These calculated values have been blurred a little, so none is exact.

This section concerns substitutional Al on Ge or Si sites at the Ge/Si(111) interface (areal density 1.95 × 10¹⁴ cm⁻²), whose ΔE_seg (bulk Ge → interface) in approximate DFT (r2SCAN) is 0.01 eV.
When Al_Ga or Al_In at the In0.5Ga0.5As/InP(001) interface (areal density 0.72 × 10¹⁴ cm⁻²) is treated with approximate DFT (r2SCAN), the ΔE_seg (In0.5Ga0.5As bulk → interface) is -0.18 eV.
For a substitutional Pb impurity (Ge or Si site) at the Si0.5Ge0.5-on-Si(111) interface (areal density 1.95 × 10¹⁴ cm⁻²) (remark: the alloy is an ordered stand-in), approximate DFT (r2SCAN) gives the ΔE_seg (bulk Si → interface) as 0.02 eV.
The approximate DFT (r2SCAN) functional places the ΔE_seg (GaN bulk → interface) for Sb in place of N at the interface of In0.25Ga0.75N on GaN(0001) (0.71×10¹⁴ per cm²) at -0.81 eV.
What does approximate hybrid DFT (HSE06) give for the ΔE_seg (GaSb bulk → interface) of Mn_Ga at the InAs/GaSb(001) interface (areal density 1.33 × 10¹⁴ cm⁻²)? 0.0 eV.
